Neither calculated nor measured, every value below is a machine-learned model's estimate of what the named method would find. Some random noise has been added.

For reference, the ML-estimated r2SCAN+rVV10 work of separation (relaxed separated slabs minus the joined interface, per unit area, with the impurity on its preferred side) for an interface holding N at a dose of 9.9e14 cm^-2 between Rh(111) and TiSi(110) (FeB type) (remark: this method has passed no lab check, and failed one on pairs that react) is 3.5 J/m².
In the ML-estimated HSE description of a complex of a bismuth atom occupying a germanium lattice site and an yttrium atom occupying a germanium lattice site in quartz-type GeO2, the binding energy (neutral defects, energy cost of separating the pair) is about 4.5 eV.
Our ML-estimated r²SCAN estimate of the relaxed adhesion energy (work per area to split the interface, minimized over which surface keeps the impurity) for Cu(111) on RuO2(110) (rutile type) with 2.6 Si atoms per square nanometre where the two meet (remark: not checked against measurements) is 1.6 J/m².
In the ML-estimated r²SCAN description of As on the Si sublattice at the interface that Si(001) forms with BaSi (remark: an idealized interface), the bulk-to-interface transfer energy (dopant energy at the best interface site minus that in the semiconductor) is -1.7 eV.
Note that the ML-estimated HSE pair binding energy (positive = bound) for neutral pair from neutral constituents for nickel incorporated on the gallium sublattice next to interstitial gold in CuAu-I ordered InGaAs₂ (long-range-ordered alloy) is 0.78 eV.
Within ML-estimated HSE, the binding energy (positive if they attract) (between neutral defects) for a titanium–vacancy defect pair (Ti(Al)–V(As)) in AlAs comes to about 0.9 eV.
For substitutional Te on the Ge site at the interface of Ge(001) with an overlayer of ScAs (remark: an idealized interface), we find the ML-estimated r²SCAN bulk-to-interface transfer energy (dopant energy at the best interface site minus that in the semiconductor) to be -2.22 eV.
ML-estimated HSE | the Ni–C complex (Ni_Si–C_Si) in zinc blende SiGe (alloy with ordered site occupancy) | pairing energy (isolated defects minus complex) for neutral pair from neutral constituents | -0.1 eV
The ML-estimated HSE number for the pairing energy (energy released on pairing) for neutral pair from neutral constituents of S on As's site next to interstitial Al in zinc-blende GaAs (F-43m) is about -0.1 eV.
Applied to Nb(110) on NbO(110) (niobium monoxide type) with 5.0e14 O atoms per square centimetre between them (remark: this method has passed no lab check, and failed one on pairs that react), ML-estimated r2SCAN+rVV10 gives the relaxed work of separation as 2.95 J/m².
For substitutional Pd complexed with substitutional vanadium in Si-I, ML-estimated HSE gives the association energy (positive means attraction) for neutral pair from neutral constituents as 2.1 eV.
Next is Sn on Ge's site next to interstitial S in zinc-blende SiGe (F-43m, an ordered alloy), where ML-estimated HSE puts the binding energy (positive if they attract) (between neutral defects) at 0.0 eV.
The entry for the Ag(001)/SnO2(110) (rutile type) stack with N at a dose of 9.3e14 cm^-2 between the layers (remark: this method failed a lab check: a work of adhesion's change between two substrates) records the ML-estimated r2SCAN+rVV10 relaxed work of separation (impurity left on the energetically preferred surface) as 0.56 J/m².
